Learned estimates of DFT results (not first-principles results).

ML-DFT-r2SCAN run on Sr3Y2HfO8 (space group P-3m1) finished: electron band mass = 0.6 m0
ML-HSE06 with spin-orbit coupling where it matters, over all directions run on O6Sb2Sn (space group C2/c) finished: electron band mass = 0.7 m0
ML-DFT-r2SCAN run on Cd2InLi4S8V (space group P2) finished: electron band mass = 5 m0
ML-r2SCAN+rVV10 run on C26H16N8O2 (space group P-1) finished: electron band mass = 6 m0
ML-r2SCAN+rVV10 run on GeS2 (space group Fdd2) finished: electron band mass = 1.8 m0
ML-r2SCAN+rVV10 run on Fr6ZnSnTeO4 (space group P4/nmm) finished: electron band mass = 0.5 m0
ML-DFT-r2SCAN run on Nb2O(PO4)2 (space group C2/m) finished: electron band mass = 2.7 m0
ML-r2SCAN+rVV10 run on C8H10As2OS (space group P-1) finished: electron band mass = 3 m0